# ML estimates for real and hypothetical materials

When SrLi6FeCo3F20 (space group C2/c) is calculated with ML-r2SCAN+U, the estimated band gap is 2.40 eV.